Surrogate-model predictions

rhombohedral CdCl₂(0001)/InSe(0001) (P6₃/mmc) interface
functional: ML-estimated r2SCAN+rVV10
ideal work of separation: 0.23 J/m²

cubic NbN(100)/spinel ZnRh₂O₄(100) interface
functional: ML-estimated r2SCAN+rVV10
remark: this method failed a lab check: work of separation
ideal work of separation: 3.13 J/m²